Estimates, from a fitted model

# ML-estimated enthalpy of formation ΔH_f [eV/at.]; ML-estimated thermal conductivity κ [W m⁻¹ K⁻¹]; ML-estimated atomic volume Ω [Å³]; ML-estimated Debye temperature [K]; ML-estimated shear modulus [GPa]
V8S15, -0.99, 4.8, 17.23, 348, 31.2
PrPt3, -0.81, 20, 17.73, 242, 64
Ca(BCl4)2, -1.59, 1.3, 25.8, 199, 6.4
Tl2CdI4, -0.68, 0.30, 38.8, 97.4, 6.9
Fe0.4Cu0.6AsO5.5H4, -1.20, 2.3, 9.78, 394, 22.9
Zn2ReP2HO11, -2.00, 1.9, 12.43, 347, 25.3
GdCo0.8Zn0.2O2.968, -2.62, 3.5, 11.08, 428, 76
As0.3P0.7, -0.03, 14, 20.3, 272, 22.7
Zn0.75Cu0.25SO4, -1.60, 3.0, 11.70, 413, 31.5
Fe2Pt2O7, -1.09, 14, 10.55, 440, 86
TiB3, -0.79, 72, 8.36, 1199, 233
FeBrO, -1.25, 6.9, 18.41, 234, 18.7
W1.57Pd1.43, -0.04, 45, 15.00, 372, 124
Hf2Co, -0.35, 9, 18.01, 210, 33.8
BiCeF8Rb, -3.19, 0.9, 17.07, 211, 14.6
Re3Bi, 0.40, 12, 17.34, 215, 67
CuAsO5.5H3.6F0.4, -1.18, 2.4, 9.93, 398, 22.4
CsDyTe2, -1.60, 1.2, 38.8, 163, 17.3
BeCr2O3F2, -2.78, 7.2, 10.11, 630, 84
FeI3, -0.30, 1.1, 35.6, 120, 7.8
Ga3Se, -0.33, 18, 21.0, 254, 26.8
Na2TiO3, -2.68, 2.9, 13.04, 469, 34.4
Ag2MoS2O9, -1.34, 1.0, 13.36, 241, 14.6
SnGa, -0.02, 26, 24.7, 229, 25.7